Estimates for ideal, clean interfaces

formula, method, remark, work of separation [J/m²]
cubic Li(100)/orthorhombic Ir2Si(100) stack, estimated r²SCAN+rVV10, -, 3.33
Pm-3n V3Si(100) on F-43m BeS(100), estimated r²SCAN+rVV10, this method failed a lab check: work of separation, 2.27
monoclinic NbAs2(10-1)/hexagonal BaAgP(10-10) stack, estimated r²SCAN+rVV10, this method failed a lab check: work of separation, 1.12
Sr-terminated orthorhombic perovskite-structured SrZrO3(101) covered by Cd(0001), estimated r²SCAN+rVV10, this method failed a lab check: a work of adhesion's change between two substrates, 0.67
Ccce AuSn4(110) on Fm-3m Al(111), estimated r²SCAN+rVV10, -, 1.34
cubic CsCl(110)/tetragonal AuBr(001) stack, estimated r²SCAN+rVV10, -, 0.2
hexagonal Zr3Al3C5(0001)/tetragonal Sn(100) stack, estimated r²SCAN+rVV10, -, 2.08
hexagonal CrSb(10-10)/tetragonal MnAl(001) stack, estimated r²SCAN+rVV10, -, 2.6